- Sr₁₂SnSe₆ (space group No. 204): ML-r²SCAN formation enthalpy -1.5 eV/atom
- In5Ge3Pt3Au (space group Pmn21): ML-r²SCAN formation enthalpy -0.4 eV/atom
- AgIn₂TeAs₄ (space group No. 121): ML-r²SCAN+rVV10 formation enthalpy 0.0 eV/atom
- Sc3TaIn3Bi3Rh2 (space group C2): ML-r²SCAN formation enthalpy -0.5 eV/atom